Rough figures, taken from calculations and perturbed at random

m-ZrO2, substitutional Al on the Zr site next to Al occupying one Zr site by approximate HSE06 => neutral complex dissociation energy 1.73 eV
ZnO, Ti interstitial in charge state +4, wurtzite by approximate HSE06 (remark: In r2SCAN a form with the displaced host atom further from the guest, or the host further rearranged, lies up to 0.5 eV below the lowest compact form) => migration energy (within the (0 0 1) plane) 1.43 eV
silicon, Pt_Si-Na_i complex by approximate HSE06 => energy released by the reaction Pt_Si(0) + Na_i(+1) → Pt_Si–Na_i(+1) 0.59 eV
crystalline InGaZnO4, with Ga and Zn ordered in rows, nearest-neighbour pair of the O vacancy and Hf on the In sublattice by approximate HSE06 => energy released by the reaction Hf_In(+1) + v_O(+2) → Hf_In–v_O(+3) -0.34 eV
HfSiO4 (I41/amd), nearest-neighbour configuration of B at a site normally held by Si and the N_O substitutional defect by approximate HSE06 (remark: B_Si–N_O(+1) has rearranged away from the named sites) => fixed-charge binding energy (q = +1) 3.01 eV
bixbyite Y2O3, Zr substituting for Y as a nearest neighbour of a vacancy on the Y sublattice by approximate HSE06 => complex binding energy with E_F at the conduction band's bottom 0.71 eV
zinc-blende GaAs, complex of substitutional Cu on the Ga sublattice and a Si_As substitution by approximate HSE06 (remark: Cu_Ga–Si_As can rearrange into a lower defect) => charge-neutral pair binding energy 0.48 eV
α-quartz GeO2, one F atom in place of a host O atom with the Y-on-Ge substitution as its nearest neighbour by approximate HSE06 (remark: the host may rearrange around F_O–Y_Ge(+2); Y_Ge can rearrange into a lower defect; the host may rearrange around Y_Ge(+1)) => binding energy of the +2 complex 0.94 eV
HfZrO4 (Pc), W on Hf's site next to Y on Hf's site, an ordered alloy by approximate HSE06 (remark: some electrons of W_Hf–Y_Hf(-4) may be the host's own; some electrons of W_Hf(-3) may be the host's own) => association energy for W_Hf(-3) + Y_Hf(-1) → W_Hf–Y_Hf(-4) 0.12 eV
o-HfO2 (Pca21), Y on the Hf site by approximate HSE06 (remark: the host may rearrange around Y_Hf(+1)) => energy of the +1/0 transition above the valence band top 0.5 eV
wurtzite GaN (P63mc), Li on Ga's site next to interstitial H by approximate HSE06 => energy of the +1/0 transition above the valence band top -0.46 eV
c-BN, complex of substitutional Be on the B sublattice and a vacancy on the N site by approximate HSE06 => +2/+1 thermodynamic level below the CBM 4.9 eV
β-Ga2O3, Al substituting for Ga with the Zr-on-Ga substitution as its nearest neighbour by approximate HSE06 => binding energy of the +1 complex 0.08 eV
beta-Si3N4, complex of Ge in place of one Si atom and a missing Si atom by approximate HSE06 (remark: Ge_Si–v_Si can rearrange into a lower defect) => -1/-2 ionization level above the VBM 1.7 eV
α-quartz SiO2, nearest-neighbor pair of a fluorine atom at an interstitial site and a magnesium atom occupying a silicon site by approximate HSE06 (remark: Mg_Si–F_i(0) can rearrange into a lower defect; Mg_Si–F_i can rearrange into a lower defect; the host may rearrange around Mg_Si(0); F_i can rearrange into a lower defect) => neutral-state association energy 1.57 eV
bixbyite Sc2O3, one Al atom in place of a host Sc atom and substitutional Mg on the Sc site on neighbouring sites by approximate HSE06 (remark: the host may rearrange around Al_Sc–Mg_Sc(+1); the host may rearrange around Al_Sc–Mg_Sc(+2)) => +2/+1 level relative to the VBM 0.32 eV